Machine-learning estimates, not calculations

Q: What does ML-predicted HSE06 give for the Li_In-Lu_Ga pair in InGaZnO4 (P2/m) (an ordered alloy) (remark: shallow levels aren't counted)?
A: The transition level above valence band (0/-1) is 0.87 eV.

Q: What does estimated HSE06 give for a complex of the N interstitial and Lu at a site normally held by Hf at nearest-neighbour separation in polar orthorhombic HfO2 (remark: shallow levels aren't counted)?
A: The ε(+2/+1) referenced to the valence band edge is 1.37 eV.

Task: estimate the ML-HSE06 result for Na on Mg's site next to Se on O's site in periclase (MgO) (remark: shallow levels aren't counted).
Answer: transition level above valence band (0/-1) 1.83 eV

Task: estimate the ML-HSE06 result for the Li-on-Y substitution directly beside Nb at a site normally held by Y in bixbyite Y2O3 (remark: shallow levels aren't counted).
Answer: thermodynamic 0/-1 level above the valence band 4.07 eV

Q: What does estimated HSE06 give for calcium replacing a silicon atom paired with tin replacing a silicon atom in α-quartz SiO2 (remark: shallow levels aren't counted)?
A: The transition level for +1/0 relative to the VBM is 0.91 eV.

Q: What does ML-predicted HSE06 give for Mn on Zr's site next to interstitial Co in monoclinic ZrO2 (remark: shallow levels aren't counted)?
A: The transition level for -1/-2 relative to the VBM is 4.29 eV.

Q: What does estimated HSE06 give for the nearest-neighbour configuration of a single Cr interstitial and the Cl interstitial in silicon (remark: shallow levels aren't counted)?
A: The +1/0 level, VBM-referenced is 0.99 eV.

Q: What does ML-estimated HSE06 give for Sn occupying one Al site and one C atom in place of a host Al atom side by side in theta-Al2O3 (remark: shallow levels aren't counted)?
A: The (+2/0) level measured from the valence band maximum is 3.98 eV.